Compound & Symmetry & System & Method & Remark & Transition level above valence band (0/-1) [eV] \\
\hline
monoclinic MgBiAsO5 & P2_1/c, No. 14 & N_O & ML-HSE & further charges may be stable & 1.95 \\
rhombohedral CuSbS3 & R-3, No. 148 & Vac_Cu & ML-r²SCAN+rVV10 with HSE06 band edges & further charges may be stable & 0.60 \\
rhombohedral Sr7HfB6O18 & R-3, No. 148 & Al_Hf & ML-HSE & further charges may be stable & 0.78 \\
trigonal MoSeS & P-3m1, No. 164 & F_Se & ML-r²SCAN+rVV10 with HSE06 band edges & further charges may be stable & 1.25 \\
cubic ordered Cs0.5Rb0.5Au & Fm-3m, No. 225 & Vac_Cs & ML-r²SCAN+rVV10 with HSE06 band edges & further charges may be stable & 0.21 \\
monoclinic W2InCuO8 & C2/c, No. 15 & H_O & ML-DD-RSH-CAM & further charges may be stable & 2.08 \\
tetragonal PbCs2Ge & I-42d, No. 122 & Vac_Pb & ML-r²SCAN with HSE06 band edges & further charges may be stable & 0.85 \\
hexagonal InN & P6_3/mmc, No. 194 & Be_In & ML-r²SCAN & further charges may be stable & 0.24 \\
orthorhombic AlGaSr2Se5 & Cmc2_1, No. 36 & vanadium at the Ga position & ML-HSE & further charges may be stable & 1.56 \\
monoclinic Ga6Tl6Sb4As5P & P2_1/c, No. 14 & N_As & ML-HSE & further charges may be stable & 0.43 \\
tetragonal GaAgSiS4 & I-4, No. 82 & H_S & ML-HSE & further charges may be stable & 1.90 \\
tetragonal Bi2DyO4I & P4/mmm, No. 123 & Lu_Bi & ML-r²SCAN with HSE06 band edges & further charges may be stable; 4f levels left out & 2.64 \\
Na2SrCeS4 & Cm & S on Na's site & ML-HSE & further charges may be stable & 1.29 \\
orthorhombic K2Ge6As2Os4Pd & Cmce, No. 64 & Vac_Pd & ML-r²SCAN with HSE06 band edges & further charges may be stable & 0.43 \\
tetragonal HgMgSi2P4 & I-4, No. 82 & Vac_P & ML-DD-RSH-CAM & further charges may be stable & 1.11 \\
GaSe2 & P1 & Br on Se's site & ML-HSE & further charges may be stable & 1.07 \\
MgSnP2 & I-42d & Sn on P's site & ML-HSE & further charges may be stable & 1.25 \\
orthorhombic InSbS3 & Pnma, No. 62 & P_Sb & ML-r²SCAN+rVV10 with HSE06 band edges & further charges may be stable & 1.96 \\
orthorhombic CrCuBaS3 & Cmcm, No. 63 & N_S & ML-r²SCAN+rVV10 with HSE06 band edges & further charges may be stable & 0.30 \\
orthorhombic CaGeO3 & Pnma, No. 62 & Al_Ge & ML-r²SCAN with HSE06 band edges & further charges may be stable & 0.85 \\
orthorhombic HgCu2SiS4 & Pmn2_1, No. 31 & Al_Si & ML-HSE & further charges may be stable & 0.07 \\
orthorhombic CaSO4 & Cmcm, No. 63 & Li_Ca & ML-DD-RSH-CAM & further charges may be stable & 2.50 \\
monoclinic NpLiNaS3 & P2_1/m, No. 11 & Vac_Li & ML-HSE & further charges may be stable & 0.50 \\
InSe & R3m & Hf on Se's site & ML-r²SCAN+rVV10 with HSE06 band edges & further charges may be stable & 0.89 \\